ML estimates for possibly hypothetical materials (not first-principles results):

With ML-r2SCAN+rVV10, we obtain for a neutral vacancy on the Na sublattice ($\mathrm{V_{Na}}$) in monoclinic sodium lanthanum sulfide in C2/m, monoclinic (Na-rich) a defect formation enthalpy ΔH$_f$ of 3.90 eV. Calculations on a neutral Cu vacancy in SrCu2Se2 in Pnma (Cu-rich) with ML-r2SCAN+rVV10 yield a defect formation enthalpy ΔH$_f$ of -0.26 eV. With ML-r2SCAN meta-GGA, we obtain for a neutral vacancy on the In sublattice ($\mathrm{V_{In}}$) in cubic Ti$_6$Ir$_7$In$_{16}$ in Fm-3m, cubic (In-rich) a defect formation enthalpy ΔH$_f$ of 0.69 eV. Calculations on a neutral Te-site vacancy in Cs2NaNbTe4 in Fddd (Te-rich) with ML-r2SCAN+rVV10 yield a defect formation enthalpy ΔH$_f$ of 3.11 eV. With ML-r2SCAN+U, we obtain for a neutral vacancy on the O sublattice ($\mathrm{V_{O}}$) in monoclinic Tl$_4$Ni$_7$(PO$_4$)$_6$ in Cm, monoclinic (O-rich) a defect formation enthalpy ΔH$_f$ of 4.46 eV. Calculations on a neutral O vacancy in BaZrO3 in P1 (O-rich) with ML-r2SCAN meta-GGA yield a defect formation enthalpy ΔH$_f$ of 6.66 eV. With ML-r2SCAN meta-GGA, we obtain for a neutral vacancy on the N sublattice ($\mathrm{V_{N}}$) in monoclinic YHf$_3$N$_4$ in C2/m, monoclinic (N-rich) a defect formation enthalpy ΔH$_f$ of 3.86 eV. Calculations on a neutral O vacancy in Sr2FeTaO6 in P21/c (O-rich) with ML-HSE06 hybrid DFT yield a defect formation enthalpy ΔH$_f$ of 5.00 eV. With ML-r2SCAN meta-GGA, we obtain for a neutral vacancy on the Al sublattice ($\mathrm{V_{Al}}$) in orthorhombic BaNi$_2$Al in Pmmn, orthorhombic (Al-rich) a defect formation enthalpy ΔH$_f$ of 2.86 eV. With ML-r2SCAN meta-GGA, we obtain for a neutral vacancy on the Ac sublattice ($\mathrm{V_{Ac}}$) in cubic AcMnO$_3$ in Pm-3m, cubic (Ac-rich) a defect formation enthalpy ΔH$_f$ of 7.83 eV. With ML-HSE06 hybrid DFT, we obtain for a neutral vacancy on the O sublattice ($\mathrm{V_{O}}$) in trigonal ordered Ti$_{0.25}$Zr$_{0.75}$O$_2$ in P3$_1$21, trigonal (O-rich) a defect formation enthalpy ΔH$_f$ of 5.62 eV. With ML-r2SCAN+U, we obtain for a neutral vacancy on the O sublattice ($\mathrm{V_{O}}$) in tetragonal RbY$_2$Zr$_8$BiO$_{22}$ in P-4m2, tetragonal (O-rich) a defect formation enthalpy ΔH$_f$ of 0.77 eV. Calculations on a neutral vacancy on the Sn sublattice ($\mathrm{V_{Sn}}$) in orthorhombic niobium-tin in Immm, orthorhombic (Sn-rich) with ML-r2SCAN meta-GGA yield a defect formation enthalpy ΔH$_f$ of 3.45 eV. With ML-r2SCAN meta-GGA, we obtain for a neutral vacancy on the Ta sublattice ($\mathrm{V_{Ta}}$) in hexagonal lanthanum heptatantalate in P-6c2, hexagonal (Ta-rich) a defect formation enthalpy ΔH$_f$ of 15.29 eV. Calculations on a neutral vacancy on the Sc sublattice ($\mathrm{V_{Sc}}$) in orthorhombic Sc$_6$MgFe$_2$ in Immm, orthorhombic (Sc-rich) with ML-r2SCAN meta-GGA yield a defect formation enthalpy ΔH$_f$ of 1.79 eV. Calculations on a neutral vacancy on the Sc sublattice ($\mathrm{V_{Sc}}$) in CdSc$_2$S$_4$ thiospinel (Sc-rich) with ML-r2SCAN meta-GGA yield a defect formation enthalpy ΔH$_f$ of 9.09 eV. With ML-r2SCAN meta-GGA, we obtain for a neutral vacancy on the Cu sublattice ($\mathrm{V_{Cu}}$) in hexagonal ScCuIn in P-62m, hexagonal (Cu-rich) a defect formation enthalpy ΔH$_f$ of 0.93 eV. With ML-r2SCAN meta-GGA, we obtain for a neutral Pd vacancy in LaPd3In2 in P6/mmm (Pd-rich) a defect formation enthalpy ΔH$_f$ of 1.42 eV. With ML-r2SCAN meta-GGA, we obtain for a neutral vacancy on the Se sublattice ($\mathrm{V_{Se}}$) in monoclinic Ge(SeO$_3$)$_2$ in P2$_1$/c, monoclinic (Se-rich) a defect formation enthalpy ΔH$_f$ of 5.73 eV. Calculations on a neutral vacancy on the O sublattice ($\mathrm{V_{O}}$) in monoclinic SrTa$_6$O$_{16}$ in Cm, monoclinic (O-rich) with ML-r2SCAN meta-GGA yield a defect formation enthalpy ΔH$_f$ of 5.37 eV. Calculations on a neutral vacancy on the O sublattice ($\mathrm{V_{O}}$) in monoclinic CoGa$_7$(BAs$_4$O$_{16}$)(AsO$_4$)$_5$ in C2, monoclinic (O-rich) with ML-r2SCAN meta-GGA yield a defect formation enthalpy ΔH$_f$ of 1.76 eV. With ML-PBE0, we obtain for a neutral vacancy on the O sublattice ($\mathrm{V_{O}}$) in orthorhombic BaAl$_4$O$_7$ in Pnma, orthorhombic (O-rich) a defect formation enthalpy ΔH$_f$ of 6.05 eV. Calculations on a neutral As vacancy in As2S3 in R-3m (As-rich) with ML-r2SCAN+rVV10 yield a defect formation enthalpy ΔH$_f$ of 1.48 eV. With ML-r2SCAN meta-GGA, we obtain for a neutral vacancy on the Co sublattice ($\mathrm{V_{Co}}$) in monoclinic CoAg$_3$P$_4$ in P2$_1$/m, monoclinic (Co-rich) a defect formation enthalpy ΔH$_f$ of 2.26 eV. Calculations on a neutral vacancy on the Pd sublattice ($\mathrm{V_{Pd}}$) in tetragonal Fe$_4$Pd$_3$Pt in I4/mmm, tetragonal (Pd-rich) with ML-r2SCAN meta-GGA yield a defect formation enthalpy ΔH$_f$ of 1.79 eV. Calculations on a neutral vacancy on the Cu sublattice ($\mathrm{V_{Cu}}$) in monoclinic K$_3$Cu$_{12}$GeAs$_8$O$_{40}$ in P2$_1$/c, monoclinic (Cu-rich) with ML-r2SCAN meta-GGA yield a defect formation enthalpy ΔH$_f$ of 3.66 eV. With ML-r2SCAN meta-GGA, we obtain for a neutral vacancy on the Ag sublattice ($\mathrm{V_{Ag}}$) in tetragonal RaMg$_{11}$Ga$_3$AgPt$_6$ in P4/mmm, tetragonal (Ag-rich) a defect formation enthalpy ΔH$_f$ of 0.45 eV. With ML-r2SCAN meta-GGA, we obtain for a neutral Bi vacancy in NdBiO4 in C2/c (Bi-rich) a defect formation enthalpy ΔH$_f$ of 6.64 eV. With ML-r2SCAN meta-GGA, we obtain for a neutral O vacancy in Ba11Ir4O24 in I41/a (O-rich) a defect formation enthalpy ΔH$_f$ of 0.67 eV. Calculations on a neutral Ta vacancy in Ti2TaIr in Ama2 (Ta-rich) with ML-r2SCAN meta-GGA yield a defect formation enthalpy ΔH$_f$ of 2.93 eV. Calculations on a neutral vacancy on the O sublattice ($\mathrm{V_{O}}$) in orthorhombic Nb$_3$RuO$_8$ in Pmc2$_1$, orthorhombic (O-rich) with ML-r2SCAN meta-GGA yield a defect formation enthalpy ΔH$_f$ of 4.53 eV. Calculations on a neutral vacancy on the Ti sublattice ($\mathrm{V_{Ti}}$) in tetragonal Ti$_4$Re$_3$Ni in P4/mmm, tetragonal (Ti-rich) with ML-r2SCAN meta-GGA yield a defect formation enthalpy ΔH$_f$ of 3.83 eV.